Estimates, from a fitted model

For each compound: ML-estimated total thermal conductivity [W/(m K)]; ML-estimated modulus of rigidity [GPa]; ML-estimated Young's modulus E [GPa]; ML-estimated indentation hardness [GPa]
Yb2InAu2 20 27.1 75 2.67
BaFPbBiS3 0.71 22.2 56 1.12
NiSb3 21 39.8 105 4.18
Ga2Co (Fddd) 30 70 179 5.5
Mn3Ga2Ru 13 74 189 5.2
EuCsSe2 (P63/mmc) 1.3 15.7 40.8 1.28
Sc1.05Y0.95Ge2O7 4.7 55 155 8.1
LiNaSe 2.9 20.6 49.3 1.03
Sr7Sn3PdO14 2.3 64 163 7.3
Ba0.35Sr0.65F2 3.3 30.2 77 1.44
CaFPbBiS3 0.9 25.9 65 1.27
Ge3N0.67Br3.04O0.22 0.72 8.0 20.4 1.45
AlSiTe3 1.2 16.2 40.4 1.92
TiSiO4 6.1 89 241 15.0
Mg3H2Se2O10 3.2 37.8 94 4.34
HfSbRu 10 57 152 5.1
InCa3H7Si2O12 1.6 34.7 88 3.62
GdBa4B3O10 1.5 34.3 87 5.1
Ag2RbI3 0.16 5.1 13.6 0.390
CuBaTeO3F2 1.4 25.8 67 2.91
Cu3NbS2.2Se1.8 (P-43m) 3.0 26.3 64 3.39
CuGeTe2 3.8 19.9 52 2.30
Cu5CaSb3 19 23.8 63 2.34
BiCuOCl2 0.79 21.3 54 1.28
SrB2 34 77 176 12.9
Zn0.75Be0.25S 7.0 38.9 102 3.25
CsSmW2O8 2.2 38.9 99 4.71
SrMgW2O8 2.7 44.8 113 5.7
Ag3SbRh4 36 53 146 2.87
FeVP 12 125 320 8.5
BrCl5 1.0 4.10 10.6 0.449
MnNbSb 12 57 149 5.3